Rough figures, taken from calculations and perturbed at random

formula; symmetry; case; method; remark; result
4H-SiC; -; boron at the silicon position adjacent to aluminum at the silicon position; approximate HSE06; -; (0/−1) thermodynamic transition level above the valence band edge 0.51 eV
alpha-Al2O3; #167; zinc at the aluminum position adjacent to hafnium at the aluminum position; approximate HSE06; -; binding energy E_b for Hf_Al^{•} + Zn_Al′ ⇌ (Hf_Al–Zn_Al)^{×} (energy cost of separating the pair) 1.16 eV
w-AlN; -; nitrogen-site vacancy adjacent to silicon at the aluminum position; approximate HSE06; -; (+1/0) thermodynamic transition level below the conduction band edge 2.1 eV
ferroelectric orthorhombic HfO2; -; tantalum at the hafnium position adjacent to lanthanum at the hafnium position; approximate HSE06; "some electrons of La_Hf–Ta_Hf(-5) may be the host's own; La_Hf–Ta_Hf(-5) may not be converged; some electrons of Ta_Hf(-4) may be the host's own"; binding energy E_b for La_Hf′ + Ta_Hf′′′′ ⇌ (La_Hf–Ta_Hf)′′′′′ (energy cost of separating the pair) 0 eV
B4 ZnO; -; zinc-site vacancy adjacent to aluminum at the zinc position; approximate HSE06; -; (+1/0) thermodynamic transition level above the valence band edge 0.44 eV
ordered Hf0.5Zr0.5O2; #7; hydrogen at an interstitial site adjacent to an oxygen-site vacancy, modeled as an ordered alloy; approximate HSE06; the atom fills the vacancy; (+3/+1) thermodynamic transition level above the valence band edge 2.72 eV
HfSiO4; #141; titanium at the hafnium position adjacent to boron at the silicon position; approximate HSE06; -; binding energy E_b for B_Si′ + Ti_Hf′′ ⇌ (B_Si–Ti_Hf)′′′ (energy cost of separating the pair) -0.36 eV
β-Ga2O3; -; zirconium at the gallium position adjacent to iron at the gallium position; approximate HSE06; -; binding energy E_b for Fe_Ga′ + Zr_Ga^{•} ⇌ (Fe_Ga–Zr_Ga)^{×} (energy cost of separating the pair) 0.59 eV
h-BN; -; boron-site vacancy adjacent to magnesium at the boron position; approximate HSE06; "Mg_B–v_B(-1) has rearranged away from the named sites; Mg_B–v_B(-2) may not be converged; Mg_B–v_B can rearrange into a lower defect"; (−1/−2) thermodynamic transition level above the valence band edge 3.03 eV
CuAu-I ordered In0.5Ga0.5As; #115; arsenic-site vacancy adjacent to tellurium at the arsenic position, modeled as an ordered alloy; approximate HSE06; -; binding energy E_b for E_F at the VBM (energy cost of separating the pair) -0.08 eV
diamond cubic Si; #227; substitutional tin dopant adjacent to a substitutional selenium dopant; approximate HSE06; -; binding energy E_b for neutral defects (energy cost of separating the pair) 0.07 eV
bixbyite In2O3; -; zinc at the indium position; approximate HSE06; -; (0/−1) thermodynamic transition level below the conduction band edge 1.93 eV